Estimated by a model fitted to DFT

polar orthorhombic hafnia (space group Pca2_1, no. 29), Si–N complex (Si_Hf–N_i) by estimated hybrid DFT (HSE06) => Eb (energy cost of separating the pair) for (Si_Hf-N_i)^4+ formed from Si_Hf^+ + N_i^3+ 2.28 eV
cubic BAs (space group F-43m), Cl on As's site next to Li on B's site by ML-estimated hybrid DFT (HSE06) => Eb (energy cost of separating the pair) for (Cl_As-Li_B)^0 formed from Cl_As^+ + Li_B^- 2.98 eV
alpha-quartz silica, Ca–Ge complex (Ca_Si–Ge_Si) by ML-hybrid DFT (HSE06) (remark: shallow levels aren't counted) => ε(0/−) − Ev 2.53 eV
hexagonal lanthana, Co–O complex (Co_i–O_i) by ML-estimated hybrid DFT (HSE06) (remark: shallow levels aren't counted) => ε(2+/+) − Ev 1.85 eV
rutile germania, interstitial vanadium diffusion, singly positive by ML-predicted DFT (r2SCAN) => migration barrier 1.04 eV
beta-gallium(III) oxide, Re–Cl complex (Re_Ga–Cl_i) by ML-predicted hybrid DFT (HSE06) => Eb (energy cost of separating the pair) for (Re_Ga-Cl_i)^- formed from Re_Ga^0 + Cl_i^- 0.72 eV
gallium nitride, Ca–Cl complex (Ca_Ga–Cl_i) by ML-hybrid DFT (HSE06) (remark: shallow levels aren't counted) => ε(−/2−) − Ev 2.95 eV
diamond cubic Si (space group Fd-3m), interstitial Li next to interstitial Ni by ML-predicted hybrid DFT (HSE06) => Eb (energy cost of separating the pair) for neutral pair from neutral constituents 0.08 eV
zinc oxide, Ba–Te complex (Ba_Zn–Te_O) by surrogate hybrid DFT (HSE06) (remark: shallow levels aren't counted) => Ec − ε(4+/2+) 2.33 eV
rhombohedral lithium tantalate, Ba_i migration, doubly positive by ML-predicted hybrid DFT (HSE06) => migration barrier 2.27 eV
HZO (space group Pc, no. 7), Ge–N complex (Ge_Zr–N_O), alloy with ordered site occupancy by surrogate hybrid DFT (HSE06) => Eb (energy cost of separating the pair) for (Ge_Zr-N_O)^5+ formed from Ge_Zr^0 + N_O^5+ 1.89 eV
gallium arsenide, Ca–vacancy complex (Ca_Ga–V_As) by surrogate hybrid DFT (HSE06) => Eb (energy cost of separating the pair) for (Ca_Ga-V_As)^2+ formed from Ca_Ga^- + V_As^3+ 1.53 eV
bixbyite yttria, Li–Zr complex (Li_Y–Zr_Y) by ML-estimated hybrid DFT (HSE06) => Eb (energy cost of separating the pair) for EF at the CBM -0.06 eV
4H-silicon carbide (space group P6_3mc, no. 186), Ge–P complex (Ge_C–P_Si) by ML-predicted hybrid DFT (HSE06) => Eb (energy cost of separating the pair) for EF at midgap 0.46 eV
theta-aluminum oxide, Hf–Fe complex (Hf_Al–Fe_i) by ML-hybrid DFT (HSE06) (remark: shallow levels aren't counted) => ε(2+/+) − Ev 3.46 eV
BN (space group F-43m), W on B's site next to Y on B's site by estimated hybrid DFT (HSE06) (remark: shallow levels aren't counted) => ε(2+/+) − Ev 2.56 eV